Within ML-r2SCAN with HSE06 band edges, WSi2 on 4H-SiC(0001) (remark: this method failed a lab check) is found to have a Schottky barrier height for holes of 1.57 eV. a tungsten(110)/tungsten dioxide (100) (tugarinovite structure) stack was studied in ML-r2SCAN+rVV10 (remark: this method failed a lab check), where its Young's contact angle equals 106 °. Within ML-r2SCAN meta-GGA, orthorhombic Al6Cu6Mg in Immm, orthorhombic is found to have an elastic tensor component C11 of 211 GPa. orthorhombic AgRhYSi in Cmcm, orthorhombic was studied in ML-r2SCAN meta-GGA, where its imaginary part of the dielectric constant due to interband transitions at 3 eV equals 8.9.